Tl2CuP2 (space group P-3m1) was studied in ML-r2SCAN, where its formation energy per atom equals 0.03 eV/atom.

La₃BaSe₄ (space group #65) was studied in ML-r2SCAN+rVV10, where its formation energy per atom equals -2.29 eV/atom.

Cu₄O₃F₉ (space group #5) was studied in ML-r2SCAN+U, where its formation energy per atom equals -1.34 eV/atom.

CaTi6Al2GaCu2 (space group F-43m) was studied in ML-r2SCAN, where its formation energy per atom equals -0.24 eV/atom.